Surrogate-model predictions

Compound & Theory & Work of separation [J/m²] \\
\hline
platinum(111) [Fm$\bar{3}$m] covered by TiRe(111) [Pm$\bar{3}$m] & estimated r2SCAN+rVV10 & 5.5 \\
Fm-3m ThO2(111) on R-3m NaLuS2(0001) & estimated r2SCAN+rVV10 & 0.4 \\
FeCo(110) [Pm$\bar{3}$m] covered by thorium(100) [Fm$\bar{3}$m] & estimated r2SCAN+rVV10 & 3.7 \\
nickel disilicide (111) [Fm$\bar{3}$m] covered by ruthenium aluminide (110) [Pm$\bar{3}$m] & estimated r2SCAN+rVV10 & 3.5 \\